Estimated by a model fitted to DFT

interface between Ag(001) and La$_{2}$SiO$_{5}$(100) by ML-estimated r²SCAN+rVV10 (remark: this method failed a lab check: a work of adhesion's change between two substrates) -> W$_{sep}$ 0.76 J/m²
I41/a BaMoO4(001) on Fm-3m Rb2S(110) by ML-estimated r²SCAN+rVV10 -> W$_{sep}$ 0.42 J/m²
NiGe(101) on TiRu(100) by ML-estimated r²SCAN+rVV10 -> W$_{sep}$ 4.29 J/m²
interface between TiN(001) and B-terminated ReB$_{2}$(0001) by ML-estimated r²SCAN+rVV10 (remark: this method has passed no lab check, and failed one on pairs that react) -> W$_{sep}$ 1.91 J/m²
HoRh(100) on Mo$_{2}$N(001) by ML-estimated r²SCAN+rVV10 -> W$_{sep}$ 3.62 J/m²
Pmmn CuTe(001) on Pnma La2TiO5(001) by ML-estimated r²SCAN+rVV10 (remark: this method failed a lab check: work of separation) -> W$_{sep}$ 0.36 J/m²
CaMg$_{2}$N$_{2}$(0001) on CaAgP(0001) by ML-estimated r²SCAN+rVV10 -> W$_{sep}$ 0.73 J/m²
Fm-3m Ir(111) on P63/mmc Ti3SiC2(0001) by ML-estimated r²SCAN+rVV10 -> W$_{sep}$ 6.29 J/m²
PdTe(10$\bar{1}$0) on FeNi$_{3}$(111) by ML-estimated r²SCAN+rVV10 -> W$_{sep}$ 2.28 J/m²
Sb(0001) on Mo(110) by ML-estimated r²SCAN+rVV10 -> W$_{sep}$ 1.94 J/m²
NbRh$_{3}$(100) on Ti$_{3}$SiC$_{2}$(0001) by ML-estimated r²SCAN+rVV10 -> W$_{sep}$ 5.89 J/m²
NbIr(101) on HfB$_{2}$(10$\bar{1}$1) by ML-estimated r²SCAN+rVV10 -> W$_{sep}$ 4.32 J/m²